# Predictions of a model fitted to DFT for known or invented materials

[ML-r²SCAN+rVV10] AgMg(110) on VC(001) (rock salt structure) (remark: this method failed a lab check): work of separation = 1.7 J/m²